Approximate values from a learned model for materials that may not exist (not simulated directly)

Task: estimate the ML-r2SCAN+rVV10 result for B3H16C6NO10 (P-1, no. 2).
Answer: hole mass 17.4 m_e

Task: estimate the ML-r2SCAN meta-GGA result for the (01-18) surface of Hf9Mg2B12C (R-3m, no. 166).
Answer: work function 3.84 eV

Q: What does ML-r2SCAN meta-GGA give for NbRh on top of ZnO (10-10)?
A: The interface energy is 0.28 J/m².

Q: What does ML-r2SCAN+D3 give for amorphous S62Sb21Ge17 (remark: a learned potential made the glass)?
A: The predicted gap without tail states is 2.18 eV.